Please note that all values here are machine-learned estimates of the indicated method's results, not actual calculations or measurements. Some random noise has been added.

For W at an interstitial site added to a cluster of one Mg substituted next to a vacancy in diamond-cubic Ge (Fd-3m), the attachment energy (one extra neutral interstitial joining a neutral cluster, positive if bound) at the ML-DFT-HSE06 level of theory is 2.3 eV.
For the binding energy (positive if they attract) (between neutral defects) for Al on Si's site next to Nb on Ge's site in zinc-blende SiGe (F-43m, an ordered alloy), the ML-DFT-HSE06 value is about 0.8 eV.
The predicted E_bind (neutral defects, positive means attraction) for a Te(C)-Coᵢ pair in 4H-SiC, using ML-DFT-HSE06, is -0.1 eV.
The ML-DFT-r2SCAN result for the interface segregation energy of the RhSb/Si (001) heterointerface hosting a single Pt interstitial (remark: an idealized interface) is -2.8 eV.
What does ML-DFT-r2SCAN give for the bulk-to-interface segregation energy of the Sc_i defect at the plane of contact between Yb3Si5 (AlB2 type with ordered vacancies) and Ge (001) (remark: an idealized interface)? -1.5 eV.
